Surrogate-model predictions

When the first-neighbour pair formed by Ta at a site normally held by Hf and the K interstitial in monoclinic HfO2 is calculated with ML-estimated HSE06, the energy gain upon Ta_Hf(0) + K_i(+1) → Ta_Hf–K_i(+1) is 0.19 eV.